Task: estimate the ML-DFT-r2SCAN result for SnNa<sub>2</sub>CsBF<sub>8</sub> [P-1] (remark: without LO-TO splitting).
Answer: highest phonon wavenumber at q = 0 (without LO–TO splitting) 1043 cm⁻¹

Q: What does an ML model of a dielectric-dependent hybrid + SOC give for a β-(Al<sub>x</sub>Ga<sub>1−x</sub>)<sub>2</sub>O<sub>3</sub> (x = 0.75)/β-AlIn<sub>x</sub>Ga<sub>1−x</sub>O<sub>3</sub> (x = 0.25) heterostructure on β-Ga<sub>2</sub>O<sub>3</sub>(001) (remark: this method failed a lab check)?
A: The conduction band discontinuity ΔE<sub>c</sub> (positive if higher in β-AlIn<sub>0.25</sub>Ga<sub>0.75</sub>O<sub>3</sub>) is -0.73 eV.

Q: What does ML-r²SCAN+rVV10 with HSE06 band edges give for monolayer ZrSe2 on In(001) (remark: this method failed a lab check)?
A: The barrier height Φ<sub>Bn</sub> is 0.24 eV.

Q: What does ML-r²SCAN+rVV10 give for La3SbAsN [P21/m]?
A: The predicted E<sub>g</sub> is 0.04 eV.

Task: estimate the ML-r²SCAN+rVV10 result for SnCu<sub>2</sub>BaAsP [R-3m].
Answer: average linear thermal expansivity at T = 300 K 16.4 ppm/K

Task: estimate the ML-r²SCAN with HSE06 band edges result for interstitial Ga in Ga7BN8 [Cm] (in the growth that favours it most) (remark: further charges may be stable).
Answer: defect formation enthalpy with the Fermi energy at midgap 3.07 eV

Task: estimate the ML model of a dielectric-dependent hybrid + SOC result for a SrTiO<sub>3</sub>/LaAl<sub>x</sub>In<sub>1−x</sub>O<sub>3</sub> (x = 0.5) heterostructure on SrTiO<sub>3</sub>(001) (remark: this method failed a lab check).
Answer: valence band discontinuity ΔE<sub>v</sub> (positive if higher in SrTiO<sub>3</sub>) 0.46 eV

Q: What does an ML model of the study of adsorption in HSE06 (starting from r²SCAN+rVV10's structures) give for the MgCd<sub>2</sub>HgTe<sub>4</sub> (114) surface [P-4m2]?
A: The O adsorption energy (HSE06) is 1.41 eV.

Q: What does ML-r²SCAN+U give for V<sub>2</sub>Cu<sub>3</sub>Bi<sub>4</sub>O<sub>14</sub> [P-1]?
A: The bulk modulus B is 58 GPa.

Task: estimate the ML-DFT-HSE06 result for NbFeBa<sub>2</sub>O<sub>6</sub> [Fm-3m].
Answer: clamped-ion dielectric permittivity ε(∞) 5.10

Q: What does ML-DFT-r2SCAN give for Co<sub>82</sub>Mo<sub>4</sub>B<sub>14</sub> amorphous alloy (remark: a learned potential made the glass)?
A: The volumetric mass density is 8.66 g/cm3.

Task: estimate the ML-r²SCAN, quasi-harmonic to first order result for Nb<sub>9</sub>Si<sub>5</sub>Mo<sub>6</sub> [Pmmn].
Answer: average linear CTE at 300 K (r2SCAN) 6.1 ppm/K

Task: estimate the ML-DFT-r2SCAN result for weberite-type NbTb<sub>3</sub>O<sub>7</sub>.
Answer: ε<sub>s</sub> 28.0

Q: What does ML-r²SCAN+rVV10 give for LiBAs [P-3m1] (temperature: 300)?
A: The average LTC at 300 K excluding isotope scattering, from r2SCAN Boltzmann transport calculations is 29.7 W m⁻¹ K⁻¹.

Q: What does ML-DFT-r2SCAN give for PdBi<sub>2</sub>SrO<sub>6</sub> [R3]?
A: The effective mass of electrons is 1.30 mₑ.

Task: estimate the ML-DFT-r2SCAN result for ZnSrRaF<sub>6</sub> [P-31c].
Answer: m<sub>h</sub> 9.1 mₑ